{"compound": "monoclinic Zr3Pd4Al2", "space_group": "C2/m, No. 12", "method": "ML-r²SCAN", "ε2^inter(1 eV)": 39.1}
{"compound": "orthorhombic ZrTi28Nb28InOs7", "space_group": "Fmmm, No. 69", "method": "ML-r²SCAN", "ε2^inter(1 eV)": 47.1}
{"compound": "trigonal YMgZn5Pt", "space_group": "P-3m1, No. 164", "method": "ML-r²SCAN", "ε2^inter(1 eV)": 48.4}
{"compound": "tetragonal Nd2MgZn4Si3", "space_group": "P-4m2, No. 115", "method": "ML-r²SCAN", "ε2^inter(1 eV)": 33.2}
{"compound": "orthorhombic Ca2CoB10", "space_group": "Pbam, No. 55", "method": "ML-r²SCAN", "ε2^inter(1 eV)": 6.5}
{"compound": "NpAu2TiAl", "space_group": "I-4m2", "method": "ML-r²SCAN", "ε2^inter(1 eV)": 36.2}
{"compound": "hexagonal Hf5Al3Se", "space_group": "P63/mcm, No. 193", "method": "ML-r²SCAN", "ε2^inter(1 eV)": 30.3}
{"compound": "orthorhombic Ag8PtSn2", "space_group": "Immm, No. 71", "method": "ML-r²SCAN", "ε2^inter(1 eV)": 37.2}
{"compound": "hexagonal Zr3RhPdPtGa3", "space_group": "P-6, No. 174", "method": "ML-r²SCAN", "ε2^inter(1 eV)": 25.0}
{"compound": "tetragonal La2Ni4RbP3", "space_group": "P-4m2, No. 115", "method": "ML-r²SCAN", "ε2^inter(1 eV)": 20.2}
{"compound": "orthorhombic Y4CuAl3", "space_group": "Pmm2, No. 25", "method": "ML-r²SCAN", "ε2^inter(1 eV)": 33.2}
{"compound": "tetragonal Zr23Sc7Fe3N30", "space_group": "P-4m2, No. 115", "method": "ML-r²SCAN", "ε2^inter(1 eV)": 29.6}
{"compound": "tetragonal BaCu4Se4", "space_group": "I4/m, No. 87", "method": "ML-r²SCAN", "ε2^inter(1 eV)": 6.6}
{"compound": "orthorhombic Pd3PtSb2", "space_group": "Cmc21, No. 36", "method": "ML-r²SCAN", "ε2^inter(1 eV)": 46.5}
{"compound": "tetragonal SrRh2GaGe", "space_group": "P4/nmm, No. 129", "method": "ML-r²SCAN", "ε2^inter(1 eV)": 38.5}
{"compound": "orthorhombic Sr2Fe6Ni3Sb", "space_group": "Cmcm, No. 63", "method": "ML-r²SCAN", "ε2^inter(1 eV)": 33.1}